Learned estimates of DFT results (not simulated directly):

We ran ML-r2SCAN on tetragonal Fr$_3$CsAg$_2$Ir$_2$F$_{12}$ (space group P4$_2$/mnm) and found that its mean phonon frequency is 196 cm-1.
When monoclinic La$_2$AlGa$_2$ (space group C2/m) is calculated with ML-r2SCAN, the width of hyperbolic range is 0.000 eV.